Approximate values from a learned model for possibly hypothetical materials:

formula & space group & case & functional & result \\
\hline
Sr₇Y₃Pa₃O₂₀ & C2, no. 5 & at a temperature of 300 K & ML-r2SCAN meta-GGA & isotopically pure lattice thermal conductivity 2.60 W/(m K) \\
MnSn₂O₃ & I-4, no. 82 & - & ML-r2SCAN+U & formation energy -1.51 eV/atom \\